Estimated by a model fitted to DFT

Formula  Functional  Work of separation per unit area [J/m^2]
TeO3(11-20) on Cu2ZnGeS4(001)  surrogate r2SCAN+rVV10  1.03